Surrogate-model predictions

## HfO2 in Pca21, interstitial C next to interstitial K
ML-predicted DFT-HSE06 results
binding energy (positive if they attract) (C_i(-2) + K_i(+1) → C_i–K_i(-1)): 0.83 eV

## zinc telluride in F-43m, no. 216, Ru_i migration, zinc-blende, neutral
ML-DFT-r2SCAN results
migration barrier: 0.84 eV

## 3C-SiC in F-43m, Cl on Si's site next to a vacancy of Si
ML-DFT-HSE06 results
binding energy (positive if they attract) (Cl_Si(0) + v_Si(-1) → Cl_Si–v_Si(-1)): 2.11 eV

## tantalum carbide in Fm-3m, no. 225, vacancy-mediated Mg diffusion on the Ta sublattice, rock-salt
ML-predicted DFT-r2SCAN results
migration barrier: 4.53 eV

## h-boron nitride in P63/mmc, no. 194, Y–K complex (Y_B–K_i)
surrogate DFT-HSE06 results
binding energy (positive if they attract) (Y_B(0) + K_i(-1) → Y_B–K_i(-1)): 2 eV

## β-Ga2O3 in C2/m, interstitial F next to interstitial O
ML-estimated DFT-HSE06 results
remark: shallow levels aren't counted
transition level above valence band (-1/-3): 3.53 eV

## diamond cubic Si in Fd-3m, Ge on Si's site next to interstitial Ni
ML-predicted DFT-HSE06 results
binding energy (positive if they attract) (between neutral defects): -0.07 eV

## ordered Hf0.5Zr0.5O2 in Pc, no. 7, vacancy–Li complex (V_O–Li_i), ordered alloy
ML-predicted DFT-HSE06 results
remark: shallow levels aren't counted
transition level above valence band (+3/+1): 3.48 eV

## HfSiO4 in I41/amd, Na on Si's site next to Se on O's site
ML-DFT-HSE06 results
remark: shallow levels aren't counted
transition level above valence band (+4/+3): 0.63 eV

## hexagonal La2O3 in P-3m1, Be on La's site next to interstitial Li
surrogate DFT-HSE06 results
binding energy (positive if they attract) (Be_La(-2) + Li_i(+1) → Be_La–Li_i(-1)): 1.04 eV

## zinc-blende gallium arsenide, Si–Te complex (Si_As–Te_As)
ML-predicted DFT-HSE06 results
binding energy (positive if they attract) (Si_As(-1) + Te_As(+1) → Si_As–Te_As(0)): 0.28 eV

## wurtzite ZnO in P63mc, Br on O's site next to Sn on Zn's site
surrogate DFT-HSE06 results
binding energy (positive if they attract) (Br_O(+1) + Sn_Zn(+2) → Br_O–Sn_Zn(+3)): -1.23 eV

## Si2N2O in Cmc21, C migration by the interstitial mechanism, orthorhombic, charge 0
estimated DFT-r2SCAN results
migration barrier: 1.98 eV

## Ge in Fd-3m, Fe migration by the vacancy mechanism, diamond-cubic, on Ge's site, paired with a vacancy of Ge, charge -1
ML-predicted DFT-r2SCAN results
migration barrier: 0.85 eV

## wurtzite GaN in P63mc, Ge on Ga's site next to Zr on Ga's site
surrogate DFT-HSE06 results
binding energy (positive if they attract) (Fermi level at the conduction band's bottom): -0.38 eV

## monoclinic zirconia in P21/c, no. 14, Si–Y complex (Si_O–Y_Zr)
surrogate DFT-HSE06 results
remark: shallow levels aren't counted
transition level above valence band (+5/+3): 2.5 eV

## α-alumina in R-3c, no. 167, Cd–vacancy complex (Cd_Al–V_Al)
ML-estimated DFT-HSE06 results
binding energy (positive if they attract) (Cd_Al(0) + v_Al(+1) → Cd_Al–v_Al(+1)): 0.89 eV

## zinc-blende Si0.5Ge0.5 in F-43m, no. 216, Br–In complex (Br_Si–In_Si), ordered alloy
ML-estimated DFT-HSE06 results
remark: shallow levels aren't counted
transition level above valence band (0/-1): 1.03 eV

## monoclinic GaInO<sub>4</sub>Zn in P2/m, #10, B-on-Zn substitution neighboring a W-on-Zn substitution, an ordered alloy
ML-DFT-HSE06 results
binding energy (positive if they attract) (B_Zn(+1) + W_Zn(+1) + e⁻ → B_Zn–W_Zn(+1)): 0.11 eV

## α-calcium fluoride, Li–Cu complex (Li_Ca–Cu_i)
ML-estimated DFT-HSE06 results
binding energy (positive if they attract) (between neutral defects): 7.81 eV

## diamond (carbon), Ga–Si complex (Ga_C–Si_C)
surrogate DFT-HSE06 results
binding energy (positive if they attract) (between neutral defects): -0.99 eV

## silica in P3221, no. 154, S_i migration, α-quartz, +2 charge state
estimated DFT-r2SCAN results
migration barrier: 0.93 eV